Estimates, from a fitted model

For each compound: ML-estimated volume per atom [Å³]; ML-estimated melting point [K]; ML-estimated formation enthalpy [eV per atom]; ML-estimated polycrystalline bulk modulus [GPa]
GdCa2SbO6 is 13.2, 2336, -3.01, 144
Y-Co-Ni compound YCoNi2 is 14.9, 1391, -0.32, 123
AgMn3H2N3O12 is 11.4, 704, -0.94, 41.6
Ni0.18Fe0.82Al2O4 is 9.6, 2003, -2.92, 208
C6H6SNO5 is 10.3, 434, -0.44, 13.0
Ba2CN2I2 is 29, 1091, -1.36, 29.3
Cs2Sb4TeO13 is 16.0, 1377, -1.66, 80
H4C6SeCl2O2 is 13.3, 451, -0.22, 11.9
ZnAsH15O11 [C2/c] is 9.0, 538, -1.16, 26.6
Sr2CoK2(SeO)2 is 23, 1388, -1.93, 41.8
Li3.5Na0.5Sc2Si4O13 is 11.1, 1588, -3.17, 100
NaCrH4Fe4O10 is 9.3, 1249, -1.62, 129
Ca2LiSi2Co is 20, 1366, -0.49, 52
Mg2Li2Se3O12 is 12.1, 1012, -1.65, 55
NdSPt3 [Pm-3m] is 18.4, 1743, -1.01, 146
Al-Ir compound Al4Ir is 15.9, 1545, -0.56, 131
CoK3C2BrO6 is 16.3, 991, -1.80, 37.8
Ag3Ca2PtO6 (silver calcium platinum oxide) is 14.1, 1465, -1.37, 103
Pb2Tl2CO3F4 is 17.2, 814, -1.76, 41.7
Fe4Gd4Si2S7O9 is 15.9, 1601, -2.28, 94
FeC6H2SO4 is 14.3, 652, -0.45, 17.9
Sr3Er4Se9 (strontium erbium selenide) is 28, 1824, -2.20, 52
Sm1.7Y0.3Zr2O7 [Fd-3m] is 13.5, 2434, -3.82, 168
K2ZnSn3Se8 is 30, 887, -0.74, 19.6
Y-Lu-Fe compound Y5Lu9Fe2 is 28, 1252, -0.10, 53
Ba3As6N8O6 is 15.7, 1186, -0.98, 58
GaAsH9C3Br3 is 15.2, 365, -0.25, 9.0
BaMgV2O7 (barium magnesium vanadium oxide) is 13.9, 1279, -2.82, 58
Sr3KRhF10 is 15.3, 1250, -3.44, 58
CsZnPdF6 (cesium zinc palladium fluoride) is 15.9, 873, -2.26, 41.5
MnSb2H8Br4N4 is 16.4, 581, -0.49, 19.6
Pt2IF3 is 18.2, 810, -0.91, 38.1